Values estimated by a neural network

compound & space group & theory & wavelength (dip in reflectance) [nm] \\
\hline
RhGd$_{2}$C$_{2}$ & P$\bar{3}$m1 & ML-r²SCAN & 503 \\